Estimates from a network trained on simulations for possibly hypothetical materials (not first-principles results)

When a (0 1 0)-oriented Ti₆AgBi surface (Amm2, No. 38) is calculated with an ML model of the study of adsorption in HSE06 (starting from r2SCAN+rVV10's structures), the adsorption energy of CO by HSE06 is -3.41 eV.
When a (2 0 -1)-oriented Ta₅TlRhS₁₀ surface (C2, No. 5) is calculated with ML-RPBE, the adsorption energy of H by RPBE is -0.06 eV.